Input parameters for K2SnI6: ML-estimated volume per atom V₀ = 43 Å³
Re: ML-estimated atomic volume Ω of Ca0.72Tb1.28CoO4
It's 12.0 Å³.
Per our discussion, SrB2Co2 has an ML-estimated volume per atom of 13.7 Å³.
Importantly, the ML-estimated average volume per atom of K6Na3Sc3Ta2Cl28 is 27.2 Å³.
- Al0.4Ga1.6MgS4: ML-estimated volume per atom ~ 20.2 Å³
The accepted ML-estimated average volume per atom of YbGe2Au2 is 19.83 Å³ per atom.
Example 2.3. CsSmCdO3 has an ML-estimated atomic volume Ω of 17.98 Å³ per atom.
ML-estimated volume per atom [PSbH4Cl6] = 20.6 Å³/atom